Machine-learning estimates, not calculations

We ran ML-predicted r2SCAN+rVV10 on Ho(0001) [P6_3/mmc] on top of ZrW2(110) [Fd-3m] and found that its work of separation is 3.8 J/m².
When Rh2S3(010) [Pbcn] on top of Sr2NBr(10-14) [R-3m] is calculated with ML-predicted r2SCAN+rVV10, the work of separation is 1.4 J/m².
We ran ML-predicted r2SCAN+rVV10 on Pm-3m Ti3AlC(110) on P21/c As2Se3(010) (remark: this method failed a lab check: work of separation) and found that its work of separation is 3.4 J/m².
We ran ML-predicted r2SCAN+rVV10 on Cr3Si(110) [Pm-3n] on top of Sn(100) [I4_1/amd] and found that its work of separation is 3.3 J/m².
We ran ML-predicted r2SCAN+rVV10 on I4/mcm Ta2Si(112) on P41212 TeO2(101) (remark: this method failed a lab check: work of separation) and found that its work of separation is 3.8 J/m².
We ran ML-predicted r2SCAN+rVV10 on MoS2(0001) [P6_3/mmc] on top of CdAs2(110) [I4_122] and found that its work of separation is 0.5 J/m².
When P63/mmc Ru(0001) on Fm-3m ScSe(100) is calculated with ML-predicted r2SCAN+rVV10, the work of separation is 2.3 J/m².
We ran ML-predicted r2SCAN+rVV10 on Ta2N(11-2-1) [P-31m] on top of AlO2H(100) [Pnma] (remark: this method failed a lab check: work of separation) and found that its work of separation is 1.2 J/m².